Estimated by a model fitted to DFT

With surrogate r2SCAN+rVV10, we obtain for Pt2Ge (10-10) covered by MoSi2 (001) an interface separation energy of 3.6 J/m².
With surrogate r2SCAN+rVV10, we obtain for ZnAs (001) covered by Ni2Ge (100) (remark: this method failed a lab check: work of separation) an interface separation energy of 1.6 J/m².
Calculations on Fddd RuGa2(111) on Immm Li2PdO2(001) with surrogate r2SCAN+rVV10 yield an interface separation energy of 1.3 J/m².
Calculations on FeAl3Si2 (001) covered by ScS (100) with surrogate r2SCAN+rVV10 yield an interface separation energy of 1.4 J/m².
With surrogate r2SCAN+rVV10, we obtain for Pm-3m TiRe(110) on Fm-3m Yb(100) an interface separation energy of 2.6 J/m².
With surrogate r2SCAN+rVV10, we obtain for BaCO3 (101) covered by CoGe (110) (remark: this method failed a lab check: work of separation) an interface separation energy of 0.5 J/m².
Calculations on CrB (111) covered by PaIr3 (100) with surrogate r2SCAN+rVV10 yield an interface separation energy of 4.8 J/m².
Calculations on Ba3MgNb2O9 (0001) covered by SnSe2 (0001) with surrogate r2SCAN+rVV10 yield an interface separation energy of 0.5 J/m².
Calculations on Cu2CdSnTe4 (001) covered by AlSb (100) with surrogate r2SCAN+rVV10 yield an interface separation energy of 1.6 J/m².
Calculations on P6/mmm YSi2(10-11) on Pm-3m SrZrO3(100) with surrogate r2SCAN+rVV10 (remark: this method failed a lab check: work of separation) yield an interface separation energy of 1 J/m².
Calculations on Co2Si (100) covered by TbZn (110) with surrogate r2SCAN+rVV10 yield an interface separation energy of 3.8 J/m².
Calculations on Rb2Se (111) covered by Sr3SiO5 (110) with surrogate r2SCAN+rVV10 yield an interface separation energy of 0.8 J/m².
With surrogate r2SCAN+rVV10, we obtain for BeS (100) covered by TaRu (110) (remark: this method failed a lab check: work of separation) an interface separation energy of 2.2 J/m².
With surrogate r2SCAN+rVV10, we obtain for Cmcm TiSi2(010) on I4/mmm Sr2TiO4(001) (remark: this method failed a lab check: work of separation) an interface separation energy of 1.3 J/m².
Calculations on SnS (100) covered by FeSn (0001) with surrogate r2SCAN+rVV10 (remark: this method failed a lab check: work of separation) yield an interface separation energy of 0.9 J/m².
Calculations on monoclinic BiVO4 (010) covered by Ta3Al2C (100) with surrogate r2SCAN+rVV10 (remark: this method failed a lab check: work of separation) yield an interface separation energy of 2.4 J/m².
Calculations on Si2N2O (110) covered by PdCu3 (110) with surrogate r2SCAN+rVV10 (remark: this method failed a lab check: work of separation) yield an interface separation energy of 1.9 J/m².
Calculations on YP (100) covered by Li (100) with surrogate r2SCAN+rVV10 yield an interface separation energy of 0.9 J/m².
Calculations on CaCd2As2 (0001) covered by AuSn (0001) with surrogate r2SCAN+rVV10 (remark: this method failed a lab check: work of separation) yield an interface separation energy of 1.6 J/m².
With surrogate r2SCAN+rVV10, we obtain for NbPd3 (112) covered by ZrIr3 (111) an interface separation energy of 5.2 J/m².
With surrogate r2SCAN+rVV10, we obtain for YSi (111) covered by WSi2 (001) an interface separation energy of 2.4 J/m².
Calculations on cubic GeTe (100) covered by Ti3AlC (100) with surrogate r2SCAN+rVV10 (remark: this method failed a lab check: work of separation) yield an interface separation energy of 2.5 J/m².
With surrogate r2SCAN+rVV10, we obtain for MgIn2S4 (100) covered by Al (100) (remark: this method failed a lab check: work of separation) an interface separation energy of 1.1 J/m².
Calculations on Pm-3m SrZrO3(100) on P42/mnm MgH2(100) with surrogate r2SCAN+rVV10 yield an interface separation energy of 1.1 J/m².
Calculations on NbSi2 (0001) covered by Ni (100) with surrogate r2SCAN+rVV10 yield an interface separation energy of 4.9 J/m².
Calculations on YMg (110) covered by ThTe (110) with surrogate r2SCAN+rVV10 yield an interface separation energy of 1.8 J/m².
Calculations on HoRh (110) covered by NbTe4 (110) with surrogate r2SCAN+rVV10 yield an interface separation energy of 1.8 J/m².
With surrogate r2SCAN+rVV10, we obtain for Fd-3m Ti2C(100) on Pnnm CaBr2(010) (remark: this method failed a lab check: work of separation) an interface separation energy of 0.6 J/m².
Calculations on Pt3Sn (111) in contact with rutile-type IrO2 (101) with surrogate r2SCAN+rVV10 (remark: this method has passed no lab check, and failed one on pairs that react) yield a work of interfacial separation per unit area of 2.2 J/m².
Calculations on AgI (100) covered by RuSi (100) with surrogate r2SCAN+rVV10 yield an interface separation energy of 1.3 J/m².
With surrogate r2SCAN+rVV10, we obtain for Ba2ZnBi2 (110) covered by RbLuSe2 (0001) an interface separation energy of 0.6 J/m².
Calculations on Ca2Si (011) covered by PtCoO2 (0001) with surrogate r2SCAN+rVV10 (remark: this method failed a lab check: work of separation) yield an interface separation energy of 4.1 J/m².